Machine-learning estimates, not calculations

Formula; System; Method; Remark; Ε(-1/-2) referenced to the valence band edge [eV]
wurtzite GaN; K on Ga's site next to interstitial O; ML-predicted HSE06; shallow levels aren't counted; 1.85